Estimated by a model fitted to DFT

surrogate r2SCAN+rVV10 gives a film of hexagonal NbB2 (10-11) on trigonal SrMg2N2 (10-11) (remark: this method failed a lab check: work of separation) a work of separation of 1.22 J/m².
surrogate r2SCAN+rVV10 predicts that I4/mmm Pa(110) on F-43m GaP(110) (remark: this method failed a lab check: work of separation) has a work of separation of 2.38 J/m².
surrogate r2SCAN+rVV10 predicts that La (111) on TaN (110) (rock salt type) (remark: this method has passed no lab check, and failed one on pairs that react) has a work of separation of 3.49 J/m².
surrogate r2SCAN+rVV10 gives P4/nmm NdOBr(001) on Fm-3m Ba2MgWO6(100) a work of separation of 0.43 J/m².